According to ML-r2SCAN, tetragonal silver tungsten sulfide (Ag2WS4) [P-42c] has an electronic permittivity by r2SCAN of 5.05.
According to ML-HSE06, orthorhombic LaO6SbZr [P212121] has an electronic permittivity of 3.83.
According to ML-PBE0, monoclinic C12H16CaK2N12O16 [C2/m] has an electronic permittivity of 2.39.
At the ML-r2SCAN level, tetragonal HfP2S6 [P42/m] shows an electronic permittivity by r2SCAN of 5.50.
According to ML-r²SCANh, triclinic Al7Cu3F14O4Sn [P-1] has an electronic permittivity of 2.87.
According to ML-HSE06, on the structure from r²SCAN+U, rhombohedral FeMg2MnO8Sn2 [R3] has an electronic permittivity of 3.85.
According to ML-r2SCAN, orthorhombic BO3Pm [Pnma] has an electronic permittivity by r2SCAN of 3.49.
At the ML-r2SCAN level, triclinic BaCa2MnP7Si [P1] shows an electronic permittivity by r2SCAN of 11.9.
According to ML-HSE06, on the structure from r²SCAN, monoclinic BaGe2Li2O8Zr [P2/m] has an electronic permittivity in HSE06 of 3.16.
According to ML-r2SCAN, BaCd(SO4)2 [P-1] has an electronic permittivity of 2.77.
At the ML-r²SCAN+U and HSE06 level, rhombohedral Fe2Mg3O18Se6 [R-3c] shows an electronic permittivity of 3.54.
At the ML-HSE06 level, orthorhombic C8H20BNaO4 [P21212] shows an electronic permittivity of 2.15.